Estimates for ideal, clean interfaces

estimated r2SCAN+rVV10 run on Pm-3m TmAu(100) on I4/mcm Fe2B(001) finished: work of separation (WoS) = 4.19 J/m^2
estimated r2SCAN+rVV10 run on TiSi(110) [Pnma] on CaZnF4(001) [I41/a] (remark: this method failed a lab check: work of separation) finished: work of separation (WoS) = 1.01 J/m^2